Surrogate-model predictions

According to surrogate HSE06, the vacancy-iron pair (Vac(As)–Fe(i)) in zinc-blende gallium(III) arsenide has a binding energy (positive = bound) for Vac(As)^{+} + Fe(i)^{0} ⇌ (Vac(As)–Fe(i))^{+} of 1.17 eV.
According to ML-HSE06, the lithium-lithium pair (LiSi–LiSi) in alpha-quartz silicon dioxide has a binding energy (positive = bound) for Li(Si)^{-} + Li(Si)^{-} ⇌ (Li(Si)–Li(Si))^{2-} of 2.65 eV.
According to surrogate HSE06, the tellurium-hydrogen pair (Te(Si)–H(i)) in 3C-silicon carbide (F-43m) has a binding energy (positive = bound) for Te(Si)^{2+} + H(i)^{+} ⇌ (Te(Si)–H(i))^{3+} of -0.85 eV.
At the ML-predicted HSE06 level, the gallium-sulfur pair (GaAl–SO) in theta-aluminum oxide shows a binding energy (positive = bound) for Ga(Al)^{0} + S(O)^{2+} ⇌ (Ga(Al)–S(O))^{2+} of 0.11 eV.